Estimates for ideal, clean interfaces

* rhombohedral Bi3Se4(0001) deposited on cubic RhSi(111): ML-estimated r2SCAN+rVV10 work of separation 1.76 J/m²
* Hf(0001)/baddeleyite-type ZrO2(111): ML-estimated r2SCAN+rVV10 (remark: this method failed a lab check: a work of adhesion's change between two substrates) work of separation 2.37 J/m²
* fcc Co(110) deposited on orthorhombic FeSe2(010): ML-estimated r2SCAN+rVV10 (remark: this method failed a lab check: work of separation) work of separation 2.36 J/m²
* Fd-3m ScNi2(111) on P-6m2 WC(11-20): ML-estimated r2SCAN+rVV10 work of separation 4.32 J/m²
* tetragonal MnO2(110) deposited on tetragonal CuAlSe2(101): ML-estimated r2SCAN+rVV10 work of separation 1.49 J/m²
* cubic YB6(110) deposited on tetragonal CuAl2(110): ML-estimated r2SCAN+rVV10 work of separation 1.98 J/m²
* orthorhombic BeSiN2(100) deposited on monoclinic AlNbO4(20-1): ML-estimated r2SCAN+rVV10 work of separation 1.06 J/m²
* tetragonal BiOCl(001) deposited on cubic Ge(110): ML-estimated r2SCAN+rVV10 work of separation 0.28 J/m²
* Fd-3m Gd2Sn2O7(110) on R3c BiAlO3(11-20): ML-estimated r2SCAN+rVV10 work of separation 1.38 J/m²
* cubic TmAu(100) deposited on hexagonal Ti(0001): ML-estimated r2SCAN+rVV10 work of separation 3.5 J/m²
* P21/m Ir4Si5(001) on R-3m B6P(0001): ML-estimated r2SCAN+rVV10 (remark: this method failed a lab check: work of separation) work of separation 3.74 J/m²
* orthorhombic Ag3Sn(001) deposited on fcc Pt(110): ML-estimated r2SCAN+rVV10 work of separation 3.28 J/m²
* Pnnm PtGe2(110) on P-6m2 WC(10-10): ML-estimated r2SCAN+rVV10 work of separation 2.41 J/m²
* cubic LaSn3(111) deposited on hexagonal Nb3Se4(11-20): ML-estimated r2SCAN+rVV10 work of separation 0.93 J/m²
* Pt(001)/N-terminated Ta2N(0001): ML-estimated r2SCAN+rVV10 (remark: this method has passed no lab check, and failed one on pairs that react) work of separation 2.8 J/m²
* TaN(10-10) (P-6m2) deposited on anti-ThCr2Si2-type Gd2BiO2(101): ML-estimated r2SCAN+rVV10 work of separation 1.12 J/m²